Estimated by a model fitted to DFT

| Formula | Symmetry | Case | Theory | Remark | Result |
|---|---|---|---|---|---|
| monoclinic Ga2O3 | - | I_O-Y_Ga complex | estimated HSE06 | - | pair binding energy (I_O(+3) + Y_Ga(0) → I_O–Y_Ga(+3)) 0.24 eV |
| β-Si3N4 | - | Li at an interstitial site and Ti at a site normally held by Si on neighbouring sites | ML-estimated HSE06 | - | binding energy (positive if they attract) (Ti_Si(-1) + Li_i(0) → Ti_Si–Li_i(-1)) 1.64 eV |
| wurtzite AlN | - | diffusing Ru interstitials in charge state +4 | surrogate HSE06 | - | migration barrier 3.09 eV |
| diamond-cubic Ge | Fd-3m | one Ag atom in place of a host Ge atom directly beside As at a site normally held by Ge | ML-predicted HSE06 | - | binding energy in the neutral charge state 1.38 eV |
| C | Fd-3m | first-neighbour pair formed by an interstitial Co atom and one Mg atom in place of a host C atom | ML-predicted HSE06 | - | stabilization energy of the pair in Mg_C(-1) + Co_i(+1) → Mg_C–Co_i(0) 3.24 eV |
| ZnO | P63mc | Ge substituting Zn and migrating via a Zn vacancy [-2], wurtzite | surrogate r2SCAN | - | migration enthalpy 1.37 eV |
| rutile TiO2 | P42/mnm | Ag on Ti's site next to Ge on Ti's site | surrogate HSE06 | - | binding energy (positive if they attract) (Ag_Ti(-1) + Ge_Ti(0) → Ag_Ti–Ge_Ti(-1)) 0.12 eV |
| α-quartz SiO2 | - | Be on Si's site next to Ga on Si's site | estimated HSE06 | - | binding energy for Be_Si(0) + Ga_Si(-1) → Be_Si–Ga_Si(-1) 0.93 eV |
| InGaZnO4 | P2/m | nearest-neighbor pair of scandium in place of one zinc atom and arsenic substituting for zinc, an ordered alloy | ML-predicted HSE06 | - | charge-conserving binding energy for As_Zn(+1) + Sc_Zn(+1) → As_Zn–Sc_Zn(+2) -0.16 eV |
| wurtzite GaN | P63mc | Al on Ga's site next to Y on Ga's site | surrogate HSE06 | - | binding energy evaluated at the conduction band's bottom 0.03 eV |
| AlAs | F-43m | -3 state of mobile interstitial N, zinc-blende | ML-estimated r2SCAN | - | activation energy for migration 1.6 eV |
| bromellite (BeO) | - | substitutional Ba on the Be site with a single Nb atom replacing Be as its nearest neighbour | surrogate HSE06 | - | complex binding energy for total charge -3 1.2 eV |
| zinc-blende InP | - | As occupying one In site adjacent to Ni at an interstitial site | ML-HSE06 | - | association energy for As_In(0) + Ni_i(0) → As_In–Ni_i(0) 0.56 eV |
| m-HfO2 | - | Be_i-Cr_i pair | surrogate HSE06 | shallow levels aren't counted | (-1/-2) level measured from the valence band maximum 5.41 eV |
| 4H-SiC | - | interstitial Cu atom paired with C at an interstitial site at nearest-neighbour distance | ML-predicted HSE06 | - | binding energy (positive if they attract) (C_i(+2) + Cu_i(+1) → C_i–Cu_i(+3)) -0.56 eV |
| Hf0.5Zr0.5O2 in hafnia's polar orthorhombic form, with Hf and Zr in alternate (001) planes | - | Al on Hf's site next to P on O's site | ML-estimated HSE06 | - | fixed-charge binding energy for Al_Hf(-1) + P_O(+7) → Al_Hf–P_O(+6) 3.45 eV |